Machine-learning estimates for materials that may not exist:

ML-r2SCAN+U gives the La–Ti antisite pair in lanthanum titanium trioxide (space group Pnma) (charge: 0) an E<sub>f</sub> (close antisite pair) of 4.21 eV. ML-r2SCAN+rVV10 predicts that the (110) surface of Ca4Bi2Te (space group I-42d) has an E<sub>vac</sub> − E<sub>VBM</sub> of 3.91 eV. ML-DFT-r2SCAN gives Zr<sub>2</sub>InGa<sub>2</sub>SnN<sub>2</sub>(102) surface (space group P2<sub>1</sub>/m) a surface formation energy of 0.80 J/m2. ML-r2SCAN+rVV10 gives EuBa6KP3I4Cl2 (space group P21/m) an E<sub>f</sub> of -1.91 eV atom⁻¹. ML-r2SCAN+rVV10 gives Li<sub>2</sub>PtBr<sub>6</sub> (space group P-31m) (remark: without LO-TO splitting) an ω<sub>max</sub>(Γ) of 298 1/cm. ML-DFT-r2SCAN gives a TiB contact to ZnTe(001) an interface energy E<sub>int</sub> of 1.35 J/m2. ML-r2SCAN with hybrid band edges predicts that a-Si<sub>0.8</sub>Al<sub>0.2</sub>O<sub>1.9</sub>/WSe<sub>2</sub> monolayer (remark: a learned potential made the glass; this method failed a lab check) has a conduction band step from WSe<sub>2</sub> to Si<sub>0.8</sub>Al<sub>0.2</sub>O<sub>1.9</sub> of 2.09 eV. ML-DFT-r2SCAN predicts that ZrRu<sub>3</sub>Al<sub>2</sub>(110) surface (space group P4/mmm) has a workfunction of 4.52 eV.